Rough figures, taken from calculations and perturbed at random.

Checked the approximate r²SCAN+rVV10 with HSE06 band edges CBO (TeO₂ relative to BiITe) for a TeO₂/BiITe heterobilayer and got 1.36 eV.
For interstitial chromium (Crᵢ) diffusion in AlN (3+ charge state, unpaired electrons: 3), the approximate HSE06 migration barrier within the (0 0 1) plane is 2.73 eV.
For the sodium–vacancy pair moving on the cadmium sublattice in CdTe (3- charge state) (remark: The guest and the vacancy have formal charges of one sign, so they may repel, and be kept together only by the definition; In r2SCAN a form with the empty site further from the guest, or the host further rearranged, lies up to 0.2 eV below the lowest compact form), the 3D migration barrier expected from approximate r2SCAN is about 0.75 eV.
The VBO (AlInP₂ relative to YCuS₂) that approximate r²SCAN+rVV10 with HSE06 band edges assigns to tetragonal AlInP₂(001) [zincblende (100)] on top of orthorhombic YCuS₂(100) is about 0.9 eV.
Evaluating the transition level ε(-3/-1) measured from the VBM for a substitutional boron impurity complexed with a substitutional nitrogen impurity in Ge with approximate r2SCAN gives 0.87 eV.
The vacancy formation energy (VFE) that approximate r2SCAN assigns to W migration by the vacancy mechanism in Ta (Im-3m, bcc, on Ta's site, paired with a vacancy of Ta) is 2.9 eV.
As for carbon at the oxygen position complexed with a lithium interstitial in monoclinic HfO₂ (P2₁/c, monoclinic), the transition level ε(-1/0) measured from the VBM with approximate HSE06 comes out at 3.15 eV.
If you need the solute segregation energy ΔE_seg referenced to a bulk-like site in Si for In in place of Ge or Si at the interface of Si0.75Ge0.25 on Si(110) (1.19×10¹⁴ per cm²) (remark: the alloy is an ordered stand-in), approximate r2SCAN gives about -0.04 eV.
Approximate r2SCAN puts the transition level ε(+2/+4) measured from the VBM for a vacant oxygen site complexed with a vacant oxygen site in wurtzite BeO (P6₃mc, hexagonal) (remark: v_O–v_O(+4) may not be converged) at about 2.20 eV.
System: the NiAl(110)/NaCl(001) interface; functional: approximate r²SCAN+rVV10 with HSE06 band edges; n-type SBH: 3.82 eV.
For tantalum at the molybdenum position complexed with a vacant molybdenum site in molybdenite (MoS₂) (P6₃/mmc, hexagonal), the transition level ε(-1/0) measured from the VBM at the approximate r2SCAN level of theory is 0.00 eV.
Within approximate HSE06, the binding energy of the complex (neutral defects, positive means attraction) for a substitutional gallium impurity complexed with a single vacancy in Si comes to 1.7 eV.
For tetragonal TaAs(103) grown on monoclinic Bi₂In₄S₉(100) (remark: this method failed a lab check: work of separation), we find the approximate r²SCAN+rVV10 ideal work of separation to be 0.81 J/m².
Method: approximate r2SCAN; property: energy of the highest saddle point for an impurity jump; structure: Ni migration by the vacancy mechanism in CdTe (F-43m, zinc-blende, on Cd's site, paired with a vacancy of Cd, charge -2, unpaired electrons: 2); value: 1.17 eV.
The short answer is that the approximate r2SCAN migration barrier within the (0 0 1) plane for As migration by the interstitial mechanism in MoS2 (P63/mmc, bulk 2H, charge 0, unpaired electrons: 1) (remark: r2SCAN's barrier changed by -0.16 eV from the smaller supercell to the larger, so it may not be converged in the cell's size; By r2SCAN's final energies the form with 3 unpaired electrons is 0.04 eV lower, but its own barrier failed a test) is about 0.3 eV.
Approximate HSE06 puts the transition level ε(-2/-1) measured from the VBM for La on Zr's site next to Ti on Zr's site in monoclinic ZrO2 (P21/c) at about 4.05 eV.
The CBO (Si relative to Si₀.₇₅Ge₀.₂₅) for the interface of Si on Si0.75Ge0.25(001) (remark: the alloy is an ordered stand-in), according to approximate HSE06, is about -0.06 eV.
